According to ML-r2SCAN with HSE06's shift, amorphous Si0.51Ca0.31Sr0.18O1.51 (remark: a learned potential made the glass; this method failed a lab check) has an estimated Eg (Tauc) of 6.17 eV.

According to ML-r2SCAN with HSE06's shift, amorphous Si0.74B0.18Ge0.08O1.91 (remark: a learned potential made the glass; this method failed a lab check) has an estimated Eg (Tauc) of 6.84 eV.

According to ML-r2SCAN with HSE06's shift, amorphous HfSiAlOxNy (Hf:Si:Al = 46:28:26, O:N = 90:10) (remark: a learned potential made the glass; this method failed a lab check) has an estimated Eg (Tauc) of 4.93 eV.

At the ML-r2SCAN with HSE06's shift level, amorphous La0.3Hf0.27Zr0.25Si0.18O1.85 (remark: a learned potential made the glass; this method failed a lab check) shows an estimated Eg (Tauc) of 5.50 eV.